Neural-network predictions for materials that may not exist (not simulated directly):

Crystal	Symmetry	Theory	Remark	Estimated band gap Eg [eV]
BaSrBi4Te2Pb4	Pc	ML-HSE06	-	0.00
Ca8Cd4Bi6O27	Pmma	ML-HSE06	-	1.82
Pr36S5TeO72	P-1	ML-HSE06	4f levels left out	4.49
Na3IrCl2F6	C2/m	ML-HSE06	-	1.56
HoPaO4	I41/amd	ML-HSE06	4f levels left out	4.51
Mg2Sb2As2H2O11	P1	ML-HSE06 with spin-orbit coupling	-	4.49
Ca3In2Si3O12 garnet	-	ML-HSE06	-	5.57
MgZrTi3O9	C2/c	ML-G0W0 with spin-orbit coupling	-	4.98
Li7NbO6	R3	ML-DD-RSH-CAM with spin-orbit coupling	-	7.42
RbFe4Ag3MoCl22	C2/c	ML-HSE06	-	1.18
Na4AgBr5	I4	ML-HSE06	-	3.96
AgSi5	I-4m2	ML-DD-RSH-CAM with spin-orbit coupling	-	0.55
Zn11BeW12O48	C2	ML-HSE06	-	4.37
Sr3AlO3NHF	Cmce	ML-HSE06	-	4.92
Ga2Ta4O13	C2/m	ML-HSE06	-	4.75
Ba2YAg5S6	C2/m	ML-G0W0 with spin-orbit coupling	-	2.43
ScGeSi	Cmcm	ML-HSE06	-	0.00
EuV(CO3)2	R-3	ML-HSE06	-	2.06
ZnGaON	Pmc21	ML-GW (G₀W₀@r2SCAN)	-	2.77
Ba2N2Po	C2/m	ML-HSE06	-	1.13
Fr3Mg2CdCl9	P-3m1	ML-HSE06	-	4.77
CaZn2S2Se	P212121	ML-GW (G₀W₀@r2SCAN)	-	3.81
Cr4Si2S5O5	P-1	ML-DD-r2SCANH	-	2.32
LaScO3	P31	ML-HSE06	-	5.77
Ca2MnF6	P42/mnm	ML-HSE06	-	5.41
Cu8PdAl15O32	C2/m	ML-HSE06	-	2.05
Y6GeBi2Te3	C2/m	ML-HSE06	-	0.00
Ba2Ra6Al12GaFe3S32	Pm	ML-HSE06	-	2.43
PbSn3O8	P2	ML-G0W0 with spin-orbit coupling	-	2.44
AgFeTiSe4	P4122	ML-HSE06	-	0.49
Pb3(TeO3)2I2	C2/c	ML-HSE06	-	3.35
Li2MgPd3O8	R-3m	ML-HSE06	-	2.85